Estimated by a model fitted to DFT

ML-r²SCAN+rVV10 gives HoRh(100) deposited on RbCl(100) (remark: this method failed a lab check: work of separation) a work of interfacial separation of 0.5 J m⁻². ML-r²SCAN+rVV10 predicts that ErMg(100) deposited on Ti3AlC(100) has a work of interfacial separation of 2.6 J m⁻². ML-r²SCAN+rVV10 gives Ga2AsP(100) [zincblende (110)] deposited on Ac2O3(0001) a work of interfacial separation of 1 J m⁻². ML-r²SCAN+rVV10 gives TiSe(10-10) deposited on HfW2(100) a work of interfacial separation of 2.8 J m⁻². ML-r²SCAN+rVV10 gives Cu(100) deposited on bcc W(110) a work of interfacial separation of 4.6 J m⁻². ML-r²SCAN+rVV10 gives PrH2(111) deposited on Bi2Te2Se(0001) (remark: this method failed a lab check: work of separation) a work of interfacial separation of 0.7 J m⁻². ML-r²SCAN+rVV10 gives P21/m ZrSe3(001) on F-43m AlSb(110) a work of interfacial separation of 0.3 J m⁻². ML-r²SCAN+rVV10 predicts that Fm-3m Ir2P(111) on P-3m1 PdTe2(0001) has a work of interfacial separation of 2.2 J m⁻². ML-r²SCAN+rVV10 gives ZrSi2(010) deposited on CdCN2(01-12) (remark: this method failed a lab check: work of separation) a work of interfacial separation of 1.6 J m⁻². ML-r²SCAN+rVV10 gives Cu3Al(001) deposited on ZrB2(0001) a work of interfacial separation of 3.9 J m⁻². ML-r²SCAN+rVV10 predicts that LaRh(001) deposited on Gd2BiO2(001) has a work of interfacial separation of 2.4 J m⁻². ML-r²SCAN+rVV10 predicts that Nb2Se(001) deposited on Tc(0001) has a work of interfacial separation of 2.4 J m⁻². ML-r²SCAN+rVV10 predicts that NbB(010) deposited on ZnCl2(110) (remark: this method failed a lab check: work of separation) has a work of interfacial separation of 1.6 J m⁻². ML-r²SCAN+rVV10 gives R-3m PtTe(0001) on C2/m AlNbO4(110) (remark: this method failed a lab check: work of separation) a work of interfacial separation of 0.4 J m⁻². ML-r²SCAN+rVV10 gives TaB2(10-11) deposited on ZnF2(101) (remark: this method failed a lab check: work of separation) a work of interfacial separation of 1.2 J m⁻². ML-r²SCAN+rVV10 predicts that NbRu(101) deposited on Th(111) has a work of interfacial separation of 3.4 J m⁻². ML-r²SCAN+rVV10 predicts that Rb2S(111) deposited on Ga4GeO8(201) has a work of interfacial separation of 0.5 J m⁻². ML-r²SCAN+rVV10 predicts that F-43m SiC(100) on I-42m Cu2ZnSiTe4(001) has a work of interfacial separation of 2.6 J m⁻². ML-r²SCAN+rVV10 predicts that Re(0001) on C(001) (diamond structure) (remark: this method failed its lab check) has a work of separation (WoS) of 4.5 J m⁻². ML-r²SCAN+rVV10 gives LaZn5(11-21) deposited on LaMg(111) a work of interfacial separation of 2.1 J m⁻². ML-r²SCAN+rVV10 gives VN(100) deposited on SnS(100) (remark: this method failed a lab check: work of separation) a work of interfacial separation of 0.6 J m⁻². ML-r²SCAN+rVV10 predicts that Nb3Ge(110) deposited on Ge(110) (remark: this method failed a lab check: work of separation) has a work of interfacial separation of 3.7 J m⁻². ML-r²SCAN+rVV10 gives FeS2(100) deposited on CsPbCl3(100) a work of interfacial separation of 0.6 J m⁻². ML-r²SCAN+rVV10 predicts that SrRuO3(010) deposited on PtIn2(111) has a work of interfacial separation of 1.8 J m⁻². ML-r²SCAN+rVV10 predicts that F-43m ZnSe(100) on Fddd Ag2SO4(011) has a work of interfacial separation of 1.1 J m⁻². ML-r²SCAN+rVV10 gives P6/mmm ScB2(0001) on Fm-3m Al(110) a work of interfacial separation of 3.6 J m⁻². ML-r²SCAN+rVV10 predicts that NiAl(110) deposited on bixbyite-structured In2O3(110) (remark: this method failed a lab check: a work of adhesion's change between two substrates) has a work of separation (WoS) of 1.9 J m⁻². ML-r²SCAN+rVV10 predicts that P4/mmm TiAl(001) on C2/m Al2O3(100) (remark: this method failed a lab check: work of separation) has a work of interfacial separation of 2.2 J m⁻². ML-r²SCAN+rVV10 gives Ir(111) on TiSi2(010) (C54 structure) (remark: this method has passed no lab check, and failed one on pairs that react) a work of separation (WoS) of 4.5 J m⁻². ML-r²SCAN+rVV10 predicts that LaInO3(110) deposited on CaCd2P2(0001) has a work of interfacial separation of 0.9 J m⁻². ML-r²SCAN+rVV10 gives HfB12(110) deposited on Lu(10-10) a work of interfacial separation of 5.4 J m⁻². ML-r²SCAN+rVV10 predicts that RbDyO2(0001) deposited on tetragonal GeO2(100) has a work of interfacial separation of 0.5 J m⁻².